1. amorphous zirconium-tin-tellurium-sulfur (25 at.% Zr, 9 at.% Sn, 33 at.% Te and 33 at.% S): ML-DFT-r2SCAN (remark: a learned potential made the glass) static k value 25.9
2. CaLa2O4 [Fd-3m]: ML-evGW0 predicted band gap 6.13 eV
3. La2MgO4 [I4/mmm]: ML-DFT-HSE06 predicted band gap 3.64 eV
4. Rh5Au4 [I4/mmm], (001) surface: ML-DFT-r2SCAN E_ads of H2O (r2SCAN) -0.23 eV
5. MgS0.125Se0.8125Te0.0625/MgSe heterojunction grown on MgSe(001): ML-HSE06 + spin-orbit coupling (remark: this method failed a lab check) valence band offset ΔEv (positive if lower in MgSe) 0.31 eV
6. amorphous cobalt-nickel-hafnium (56 at.% Co, 24 at.% Ni and 20 at.% Hf): ML-DFT-r2SCAN (remark: a learned potential made the glass; the modulus is about 15% above a fully relaxed glass's) Young's modulus 140 GPa
7. a-ZrO2 covered by Hf3W: ML-DFT-r2SCAN (remark: a learned potential made the glass; this method failed a lab check) effective work function (EWF) 3.69 eV
8. BaMnTaO5 [C2/c]: ML-r²SCAN+U effective mass of a hole (m*h) 3.4 m0